Machine-learning estimates, not calculations

| formula | symmetry | system | method | remark | trap level E_t − E_v (+/0) [eV] |
|---|---|---|---|---|---|
| HfO2 | Pca21 | B on Hf's site next to N on O's site | ML-estimated HSE06 | shallow levels aren't counted | 2.5 |